Within ML-r²SCAN with HSE06 band edges, interstitial P in GaP (P63mc) (remark: further charges may be stable) is found to have a trap level E$_{t}$ − E$_{v}$ (0/−) of 1.1 eV. Within ML-r²SCAN+rVV10, SrNb$_{2}$O$_{6}$(010) (P2$_{1}$/c) with a C(0001) (P6$_{3}$/mmc) overlayer (remark: this method failed a lab check) is found to have an interface separation energy of 0.3 J/m2. Rb2HgVS4 (Fddd) was studied in ML-r²SCAN and r²SCAN+rVV10, where its static ε$_{r}$ equals 8. SrMg$_{2}$As$_{2}$(0001) (P-3m1) with a NaBr(100) (Fm-3m) overlayer, lattice match 2 was studied in ML-r²SCAN+rVV10 (remark: this method failed a lab check), where its interface separation energy equals 0.4 J/m2. Within ML-r²SCAN+rVV10, Mg$_{12}$Ni$_{6}$S$_{8}$Te$_{16}$Th$_{3}$ (I-4, #82) is found to have a K$_{0}$ of 52 GPa. the ScPO$_{4}$(100)/CuZn(110) interface was studied in ML-r²SCAN+rVV10 with HSE06 band edges, where its n-type barrier height equals 2.0 eV. Within an ML model of the study of adsorption in HSE06+D4 (starting from r²SCAN+rVV10's structures), the (0001) facet of CoRu$_{3}$ (R-3m, #166) is found to have an adsorption energy of oxygen from HSE06 with the D4 dispersion correction of -0.2 eV. SiYON glass (32 at.% Si, 4.4 at.% Y, 49.6 at.% O and 14 at.% N) was studied in ML-r2SCAN (remark: a learned potential made the glass), where its energy of formation equals -2.5 eV per atom. S$_{3}$Sb$_{2}$ (C2/m, #12) was studied in ML-r²SCAN and r²SCAN+rVV10, where its optical dielectric constant equals 10. InBi on a ZnO(000-1) substrate was studied in ML-r2SCAN, where its energy per unit interface area equals 0.7 J/m2. Within ML-HSE06, KAg2CrCl6 (R3) is found to have a predicted electronic band gap of 3.2 eV. Within ML-r²SCAN+U+rVV10, F$_{18}$FeLa$_{2}$Mn$_{3}$ (R3, #146) is found to have an effective mass of a hole (m*$_{h}$) of 11 m0. Ag$_{22}$Cd$_{14}$Te$_{9}$Zn$_{8}$ (P-4m2, #115) was studied in ML-r2SCAN, where its K$_{0}$ equals 69 GPa. Within ML-r2SCAN, CoFeNb$_{2}$ (Fm-3m, #225) is found to have a K$_{0}$ of 186 GPa. The (100) surface of NaCa4B3N6 (Im-3m) (from the bulk band edges) was studied in ML-HSE06, where its ionization energy equals 2.6 eV. Within ML-r²SCAN+rVV10 with HSE06 band edges, a N atom occupying a Se lattice site (NSe) in Se$_{3}$TlZr (P-1, #2) (growth conditions most conducive to defect formation) (remark: further charges may be stable) is found to have a midgap formation energy of 1.6 eV. Se on the Hg site (SeHg) in Cd$_{2}$HgSe$_{3}$ (Cc, #9) (growth conditions most conducive to defect formation) was studied in ML-r²SCAN+rVV10 with HSE06 band edges (remark: further charges may be stable), where its midgap formation energy equals 1.5 eV. Within ML-HSE06, CeCr$_{2}$O$_{8}$Rb (C2/m, #12) is found to have a predicted electronic band gap of 1.7 eV. Within ML-r²SCAN+rVV10, Cd$_{2}$Cs$_{4}$GeSnTe$_{8}$ (Cc, #9) is found to have a K$_{0}$ of 17 GPa. Within ML-r2SCAN, ScRe$_{2}$ on a GaN(10-10) substrate is found to have an energy per unit interface area of 0.9 J/m2. PdH on an AlGaN$_{2}$(10-10) substrate was studied in ML-r2SCAN, where its energy per unit interface area equals 1.0 J/m2. AmKO$_{6}$Pa (P321, #150) was studied in ML-r2SCAN, where its ion-clamped dielectric constant (r²SCAN) equals 5.0. Au8GeS6 (Pna21) was studied in ML-r2SCAN, where its modulus of rigidity (G) equals 10 GPa. Within ML-r2SCAN, Bi$_{4}$Br$_{2}$O$_{5}$ (P2$_{1}$, #4) is found to have a static ε$_{r}$ of 26. hafnium titanium lanthanum aluminum oxide glass (Ti/(Hf+Ti+La+Al) = 0.27, La/(Hf+Ti+La+Al) = 0.25, Al/(Hf+Ti+La+Al) = 0.13) was studied in ML-r²SCAN with HSE06's shift (remark: a learned potential made the glass; this method failed a lab check), where its predicted E$_{g}$ (Tauc) equals 4.5 eV. the β-Al$_{0.75}$In$_{0.25}$GaO$_{3}$/β-Al$_{0.75}$In$_{0.5}$Ga$_{0.75}$O$_{3}$ heterojunction, coherently strained to (010)-oriented β-In$_{0.25}$Ga$_{1.75}$O$_{3}$ was studied in an ML model of a dielectric-dependent hybrid + spin-orbit coupling (remark: this method failed a lab check), where its valence band offset E$_{v}$(β-Al$_{0.75}$In$_{0.25}$GaO$_{3}$) − E$_{v}$(β-Al$_{0.75}$In$_{0.5}$Ga$_{0.75}$O$_{3}$) equals 0.0 eV. amorphous Sb59Al35Sc6 oxynitride with 36% N was studied in ML-HSE06 (remark: a learned potential made the glass), where its predicted gap with tail states equals 2.8 eV. Ti3Ta on amorphous HfO2 with 7 O/nm² between them was studied in ML-r2SCAN (remark: a learned potential made the glass; this method failed a lab check), where its effective metal work function equals 3.7 eV. Within ML-r²SCAN+rVV10 with HSE06 band edges, NdOCl(001) (P4/nmm)/KNbO$_{3}$(010) (Amm2) (remark: 4f levels left out) is found to have a valence band offset E$_{v}$(NdOCl) − E$_{v}$(KNbO$_{3}$) of 0.2 eV. an amorphous SiO$_{2}$/HfO$_{2}$ stack with an oxide layer whose cations are 75% lanthanum and 25% europium was studied in ML-r2SCAN (remark: a learned potential made the glass; this method failed a lab check; the HfO2 is largely crystalline), where its shift in threshold voltage equals -0.60 V. Within ML-r²SCAN+U, C$_{6}$Co$_{2}$O$_{24}$SbTi$_{3}$ (P1, #1) is found to have an average electron effective mass of 20 m0. Within ML-r²SCAN+rVV10, Fe–Si–N glass (65 at.% Fe, 12 at.% Si and 23 at.% N, 2.910 g/cc) (remark: a learned potential made the glass) is found to have an elastic modulus of 267 GPa.